Learned estimates of DFT results for real and hypothetical materials

We ran ML-r²SCAN+rVV10 on Cs₂TlSbBr₆ (space group P2₁/c) and found that its estimated direct band gap with SOC is 1.09 eV.